Rough figures, taken from calculations and perturbed at random

anatase TiO2 [I41/amd, No. 141], migration of the P interstitial, +5 charge state by approximate r2SCAN => 3D migration energy barrier Em 2.74 eV
monoclinic HfO2 [P21/c], In on Hf's site next to Sr on Hf's site by approximate HSE06 => binding energy (energy cost of separating the pair) for In_Hf^{-1} + Sr_Hf^{-2} → (In_Hf–Sr_Hf)^{-3} 0.17 eV
α-Al2O3 [R-3c, No. 167], Y_Al-Y_Al pair by approximate HSE06 => binding energy (energy cost of separating the pair) for Y_Al^{0} + Y_Al^{+1} → (Y_Al–Y_Al)^{+1} 0.53 eV
alpha-quartz SiO2 [P3221, No. 154], F_i-F_i pair by approximate HSE06 (remark: the host may rearrange around F_i–F_i(0); F_i(+1) can rearrange into a lower defect; F_i can rearrange into a lower defect) => binding energy (energy cost of separating the pair) for Fermi energy at the valence band edge 0.26 eV
ordered ferroelectric HfZrO4 [Pc, No. 7], migration of the F interstitial, -1 charge state by approximate r2SCAN => barrier to migration in the [0 0 1] direction 0.93 eV
cubic diamond (C), Va_C-O_C pair by approximate HSE06 => binding energy (energy cost of separating the pair) for O_C^{0} + Va_C^{-1} → (O_C–Va_C)^{-1} 4.38 eV
wurtzite GaN [P63mc, No. 186], Sn_Ga-Si_Ga pair by approximate HSE06 (remark: at or just beyond a band edge in HSE06) => ε(+2/0) − Ev 2.63 eV
bixbyite In2O3 [Ia-3, No. 206], F_i-Va_In pair by approximate HSE06 (remark: v_In–F_i(-2) can rearrange into a lower defect; the host may rearrange around v_In–F_i(-2); v_In–F_i(-4) may not be converged; v_In–F_i can rearrange into a lower defect; at or just beyond a band edge in HSE06) => ε(-2/-4) − Ev 3.04 eV
monoclinic ZrO2 [P21/c], C on O's site next to F on O's site by approximate HSE06 (remark: C_O–F_O(+7) may not be converged; C_O(+6) may not be converged) => binding energy (energy cost of separating the pair) for C_O^{+6} + F_O^{+1} → (C_O–F_O)^{+7} -0.43 eV
wurtzite AlN, Zn_Al-Li_Al pair by approximate HSE06 => binding energy (energy cost of separating the pair) for Li_Al^{0} + Zn_Al^{-1} → (Li_Al–Zn_Al)^{-1} 0.34 eV
InGaZnO4 [P2/m, No. 10], Sn_In-Sn_Ga pair, an ordered alloy by approximate HSE06 => binding energy (energy cost of separating the pair) for neutral pair from neutral constituents -1.09 eV
h-BN, Va_N-C_N pair by approximate HSE06 (remark: C_N–v_N(+2) has rearranged away from the named sites) => binding energy (energy cost of separating the pair) for Fermi energy at the valence band edge 0.32 eV
diamond cubic Si, S_Si-N_Si pair by approximate HSE06 => binding energy (energy cost of separating the pair) for Fermi energy at mid-gap 2.65 eV
4H-SiC, Ga_Si-F_C pair by approximate HSE06 => binding energy (energy cost of separating the pair) for neutral pair from neutral constituents 3.68 eV
zincite (ZnO), S_O-N_O pair by approximate HSE06 (remark: N_O–S_O can rearrange into a lower defect) => binding energy (energy cost of separating the pair) for Fermi energy at the conduction band edge -0.01 eV
MgO [Fm-3m, No. 225], F_O by approximate HSE06 (remark: at or just beyond a band edge in HSE06) => ε(+1/-1) − Ev 6.89 eV
ordered zincblende SiGe [F-43m, No. 216], migration of the Mg interstitial, +2 charge state by approximate r2SCAN => 3D migration energy barrier Em 1.36 eV
zincblende CdTe [F-43m, No. 216], Va_Te-Va_Cd pair by approximate HSE06 => binding energy (energy cost of separating the pair) for Va_Cd^{-2} + Va_Te^{+2} → (Va_Cd–Va_Te)^{0} 1.72 eV
beta-Ga2O3 [C2/m, No. 12], Ga_i-C_O pair by approximate HSE06 (remark: at or just beyond a band edge in HSE06) => ε(+1/-1) − Ev 4.46 eV
zircon-type HfSiO4, Si_Hf-P_Si pair by approximate HSE06 (remark: P_Si–Si_Hf(-4) may not be converged; the host may rearrange around P_Si–Si_Hf(-4)) => ε(-1/-4) − Ev 5.8 eV
hexagonal La2O3 [P-3m1, No. 164], Al–vacancy pair moving on the La sublattice, -3 charge state by approximate r2SCAN (remark: The lowest form's or the saddle's largest moves, in the smaller cell and then in HSE06, add up to over 0.8 Å, so HSE06's value is less sure) => E_mig within the (0 0 1) plane 0.93 eV
Ge-I, F_i-F_i pair by approximate HSE06 => binding energy (energy cost of separating the pair) for F_i^{-1} + F_i^{-1} → (F_i–F_i)^{-2} -0.04 eV
orthorhombic YF3 [Pnma, No. 62], migration of the O interstitial, neutral by approximate HSE06 => 3D migration energy barrier Em 0.52 eV
cuprite Cu2O, Va_O-Mg_Cu pair by approximate HSE06 (remark: Mg_Cu–v_O(0) has rearranged away from the named sites) => ε(0/-1) − Ev 1.72 eV
zincblende GaAs, Zn_Ga-Te_As pair by approximate HSE06 => binding energy (energy cost of separating the pair) for Fermi energy at the conduction band edge 0.78 eV